crystal; space group; system; functional; remark; result
tetragonal CdHfErB5; P4/mbm; -; ML-DFT (r2SCAN); -; ΔH_f -0.61 eV/atom
a-Sc0.9Ta0.1O1.6/germanium interface; -; -; ML-r2SCAN with hybrid band edges; "a learned potential made the glass; this method failed a lab check"; conduction-edge offset (Sc0.9Ta0.1O1.6 relative to Ge) 2.56 eV
junction between ZnxCd1−xSe (x = 0.4375) and CdS0.8125Se0.0625Te0.125, strained to Zn0.625Cd0.375Se (001); -; -; ML-HSE06 + spin-orbit coupling; this method failed a lab check; E_c(CdS0.8125Se0.0625Te0.125) - E_c(Zn0.4375Cd0.5625Se) -0.19 eV
monoclinic Hg2Ag2SiSe3Te2; P21; -; ML-G0W0 with spin-orbit coupling; -; estimated energy gap 0.88 eV
cubic RuFeSc2; Fm-3m; -; ML-DFT (PBEsol); -; ρ(300 K) 20.6 μΩ·cm
cubic Ba2Ag3Si3As6; I-43m; substitutional nitrogen on the arsenic site (N_As), Δμ at the growth limit of lowest defect ΔH_f; ML-r2SCAN with HSE06 band edges; further charges may be stable; energy of defect formation with the Fermi level at the gap centre 2.27 eV
trigonal SnCrSbO6 (0001) surface; P-31c; from the bulk band edges; ML-DFT (r2SCAN); -; ionisation energy 7.32 eV
Li on β-Ga2O3(100); -; -; ML-DFT (r2SCAN); -; interfacial energy -6.17 J m-2
rhombohedral YbFeO3 (ytterbium ferrite); R3c; -; ML-hybrid DFT (HSE06); -; high-frequency dielectric constant ε_∞ 4.82
tetragonal AgIrCa2C; P4/mmm; -; ML-DFT (r2SCAN); -; Drude plasma energy ħΩ_p 4.75 eV
tetragonal Pd2ScSb; I4/mmm; -; ML-DFT (r2SCAN); -; Drude plasma energy ħΩ_p 3.04 eV
orthorhombic SnIrMn (110) surface; Cmcm; -; ML-DFT (r2SCAN); -; surface formation energy 1.27 J m-2
orthorhombic Ca2Si (dicalcium silicide); Pnma; (101) surface plane, from the bulk band edges; ML-hybrid DFT (HSE06); -; ionisation energy 3.12 eV
W2GaC; R3m; -; ML-DFT (r2SCAN); -; Drude plasma energy ħΩ_p 5.89 eV
amorphous Si54La46 oxide; -; -; ML-r2SCAN+rVV10; a learned potential made the glass; density 4.48 g/cc
MgCu2(100) [Fd-3m] on silica(110) [I-42d]; -; -; ML-r2SCAN+rVV10 with HSE06 band edges; this method failed a lab check; Schottky barrier to the conduction band 2.36 eV
In0.38Ge0.29Se0.33 glass; -; -; ML-r2SCAN with HSE06's shift; "a learned potential made the glass; this method failed a lab check"; estimated Tauc gap 0.36 eV
triclinic ordered Ba2.25Sr0.75In2; P-1; Sr–In antisite pair, charge: 0; ML-DFT (r2SCAN); -; E_f (close antisite pair) 0.74 eV
triclinic Li2BeGeTe7Pb4S; P1; -; ML-hybrid DFT (HSE06); -; high-frequency dielectric constant ε_∞ 11.2
orthorhombic GaMgON; Pca21; hydrogen in an interstitial position (H_i); an ML model of the study of a defect (r2SCAN, against HSE06's band edges); further charges may be stable; mid-gap defect formation energy in the most favourable chemical-potential limit 1.05 eV
ZnBe4Te5; C2; -; ML-hybrid DFT (HSE06); -; estimated energy gap 2.71 eV
tetragonal Sn4Pd15Zr (112) surface; P4/mmm; -; ML-RPBE; -; hydrogen adsorption energy calculated with the RPBE functional -0.57 eV
monoclinic SnPdSe3; C2/m; selenium vacancy (V_Se); ML-DD-RSH-CAM; further charges may be stable; charge-state transition level (−/0) referenced to the VBM 1.45 eV
tetragonal TiCa2GeO6; P42mc; -; ML-DFT (r2SCAN); -; static k value 40.6